Formula	Symmetry	System	Functional	Result
Cd3TeSe2	Fdd2	at 300 K	ML-r2SCAN+rVV10	isotopically pure lattice thermal conductivity 2.6 W/(m K)
NaBaScF6	No. 163	-	ML-r²SCAN	mean lattice thermal conductivity with one isotope of each element at 300 K by the Boltzmann equation in r2SCAN 1.3 W/(m K)
Tl2MnF8	No. 2	300 K	ML-r2SCAN+U	isotopically pure lattice thermal conductivity 1.3 W/(m K)
SrCoP2O7	No. 14	300 K	ML-r2SCAN+U	isotopically pure lattice thermal conductivity 2.4 W/(m K)
Sc2CeAsO6	No. 164	300 K	ML-r2SCAN+U	isotopically pure lattice thermal conductivity 4 W/(m K)
LaTlSe3	No. 62	temperature: 300	ML-r²SCAN	mean lattice thermal conductivity with one isotope of each element at 300 K by the Boltzmann equation in r2SCAN 0.8 W/(m K)
Zn3AlPS3	No. 160	temperature: 300	ML-r2SCAN+rVV10	mean lattice thermal conductivity with one isotope of each element at 300 K by the Boltzmann equation in r2SCAN 22 W/(m K)
LiScNiSn	No. 216	300 K	ML-r²SCAN	isotopically pure lattice thermal conductivity 10 W/(m K)